Machine-learning estimates, not calculations

surrogate r²SCAN+rVV10 run on Pm-3m ScAl3(100) on Pmmn Cu3Al(021) finished: ideal work of separation (W_sep) = 2.71 J/m²
surrogate r²SCAN+rVV10 run on P63/mmc Ru(10-10) on P63/mmc Be(0001) finished: ideal work of separation (W_sep) = 4.61 J/m²
surrogate r²SCAN+rVV10 run on Ni2In3(0001) deposited on La2BiO2(101) finished: ideal work of separation (W_sep) = 1.44 J/m²
surrogate r²SCAN+rVV10 run on Pm-3m Sc3InN(100) on Pn-3m Cu2O(110) (remark: this method failed a lab check: work of separation) finished: ideal work of separation (W_sep) = 2.57 J/m²
surrogate r²SCAN+rVV10 run on HfSi2(010) deposited on KPrO2(10-14) (remark: this method failed a lab check: work of separation) finished: ideal work of separation (W_sep) = 1.67 J/m²
surrogate r²SCAN+rVV10 run on Pd3B(001) deposited on TiAl(001) finished: ideal work of separation (W_sep) = 4.22 J/m²
surrogate r²SCAN+rVV10 run on KLaO2(0001) deposited on AlGaN2(110) [wurtzite (10-10)] finished: ideal work of separation (W_sep) = 0.54 J/m²
surrogate r²SCAN+rVV10 run on SrZn2P2(0001) deposited on MnPS3(001) finished: ideal work of separation (W_sep) = 0.34 J/m²
surrogate r²SCAN+rVV10 run on Nb5Si3(110) deposited on RuP2(010) (remark: this method failed a lab check: work of separation) finished: ideal work of separation (W_sep) = 3.58 J/m²
surrogate r²SCAN+rVV10 run on ZrN(100) deposited on AuSn(10-10) finished: ideal work of separation (W_sep) = 1.37 J/m²
surrogate r²SCAN+rVV10 run on Ta(111) deposited on Tc(10-10) finished: ideal work of separation (W_sep) = 5.2 J/m²
surrogate r²SCAN+rVV10 run on Fm-3m K2PtCl6(110) on R-3m Ba3As2O8(01-12) finished: ideal work of separation (W_sep) = 0.27 J/m²
surrogate r²SCAN+rVV10 run on LaTe(100) deposited on K2PtS2(001) (remark: this method failed a lab check: work of separation) finished: ideal work of separation (W_sep) = 0.26 J/m²
surrogate r²SCAN+rVV10 run on Pnma NiGe(011) on Fd-3m SrPd2(111) finished: ideal work of separation (W_sep) = 2.32 J/m²
surrogate r²SCAN+rVV10 run on MgAl2O4(100) deposited on PtP2(100) finished: ideal work of separation (W_sep) = 1.45 J/m²
surrogate r²SCAN+rVV10 run on Ru(0001) deposited on BaZnOS(010) (remark: this method failed a lab check: work of separation) finished: ideal work of separation (W_sep) = 1.61 J/m²
surrogate r²SCAN+rVV10 run on ScPdSb(100) deposited on SrTiO3(100) finished: ideal work of separation (W_sep) = 1.22 J/m²
surrogate r²SCAN+rVV10 run on P6/mmm SrPd5(0001) on Pm-3m KMgF3(100) (remark: this method failed a lab check: work of separation) finished: ideal work of separation (W_sep) = 0.65 J/m²
surrogate r²SCAN+rVV10 run on Cu2MgSiS4(010) deposited on BaSe3(100) finished: ideal work of separation (W_sep) = 0.42 J/m²
surrogate r²SCAN+rVV10 run on body-centered cubic W(111) deposited on CaI2(0001) (remark: this method failed a lab check: work of separation) finished: ideal work of separation (W_sep) = 0.5 J/m²
surrogate r²SCAN+rVV10 run on I41/amd Sn(100) on P42/mnm RuO2(101) finished: ideal work of separation (W_sep) = 1.3 J/m²
surrogate r²SCAN+rVV10 run on AlP(110) deposited on BaH2(100) finished: ideal work of separation (W_sep) = 1.28 J/m²
surrogate r²SCAN+rVV10 run on Mg2SiO4(100) deposited on In4Sn3O12(001) finished: ideal work of separation (W_sep) = 1.69 J/m²
surrogate r²SCAN+rVV10 run on fluorite-structured SrF2(111) with a Be(0001) overlayer (remark: this method failed a lab check: a work of adhesion's change between two substrates) finished: separation work = 0.46 J/m²
surrogate r²SCAN+rVV10 run on ThNiSn(100) deposited on TeO2(101) finished: ideal work of separation (W_sep) = 2.47 J/m²
surrogate r²SCAN+rVV10 run on Ir(111) deposited on Li(111) finished: ideal work of separation (W_sep) = 3.51 J/m²
surrogate r²SCAN+rVV10 run on Pt3Sn(111) on TiO2(101) (anatase structure) (remark: this method failed a lab check: a work of adhesion's change between two substrates) finished: separation work = 0.74 J/m²
surrogate r²SCAN+rVV10 run on ZrSi(010) deposited on Ta2O5(110) (remark: this method failed a lab check: work of separation) finished: ideal work of separation (W_sep) = 1.01 J/m²
surrogate r²SCAN+rVV10 run on HfMo2(110) deposited on Bi4Se3(0001) finished: ideal work of separation (W_sep) = 3.06 J/m²
surrogate r²SCAN+rVV10 run on Mo3B2(110) deposited on cubic HfO2(110) (remark: this method failed a lab check: work of separation) finished: ideal work of separation (W_sep) = 2.05 J/m²
surrogate r²SCAN+rVV10 run on Pd3Sn(100) deposited on Mo2N(001) finished: ideal work of separation (W_sep) = 3.45 J/m²
surrogate r²SCAN+rVV10 run on YB4(001) deposited on Sr3SiO(010) (remark: this method failed a lab check: work of separation) finished: ideal work of separation (W_sep) = 2.84 J/m²